Estimates, from a fitted model

For each compound: ML-estimated highest zone-centre phonon frequency [cm⁻¹]; ML-estimated thermal conductivity k [W m⁻¹ K⁻¹]; ML-estimated formation enthalpy [eV per atom]; ML-estimated bulk modulus B [gigapascals]
Tl3SbO3 = 567, 0.8, -0.96, 23.9
Yb₄Al₂Hg₂S₁₁ = 439, 1.3, -1.56, 70
BaSc₂NiO₅ = 783, 3.2, -3.09, 139
Gd₂CrCoO₆ = 651, 2.8, -2.87, 168
KSi₂Au = 521, 3.0, -0.15, 39.1
Zr4InN3 [P63/mmc] = 530, 10, -1.57, 189
RbPd₂Br₅ = 259, 0.9, -0.86, 13.3
Ba₁₁C₂N₁₀ = 1550, 1.3, -0.80, 42.1
KCdCO3Cl = 1421, 1.7, -1.73, 49.5
NaTb3CSeN4 = 1667, 2.6, -1.44, 86
neodymium orthoantimonate = 736, 4.8, -2.66, 145
I₃Na₃O₂₀SiSr₆ = 824, 1.3, -2.25, 93
KCoCl₃ = 308, 1.2, -1.56, 22.1
GaMoRh [P63mc] = 270, 13, -0.38, 202
RbLiPdC₂ = 1957, 3.3, -0.08, 38.8
RbAlS₂ = 507, 1.7, -1.57, 24.6
LaB₂Au₂ = 650, 19, -0.44, 130
FeGeTe₃ = 282, 1.7, -0.18, 32.7
NaCeNO = 650, 5.1, -2.13, 95
In₅C₃N [P6₃/mmc, no. 194] = 850, 6.5, 0.38, 101
Sr₂PbWO₆ = 818, 1.4, -2.51, 107
AuBiTe = 143, 0.9, -0.12, 37.8
Ce0.8La0.2B6.2 = 1269, 42, -0.55, 174
Sr₂LiClO₆ = 887, 1.7, -1.84, 84